# A fitted model's guesses for materials that may not exist (not first-principles results)

crystal & space group & method & intraband plasma frequency [eV] \\
\hline
La2RhCu2 & Cmcm & ML-r²SCAN & 3.26 \\
SCuRu2Ge & Imm2, orthorhombic & ML-r²SCAN & 3.91 \\
Co6Pd3Pt7 & P-62m, hexagonal & ML-r²SCAN & 4.75 \\
SrCa3In2Ag7 & I4/mmm, tetragonal & ML-r²SCAN & 4.48 \\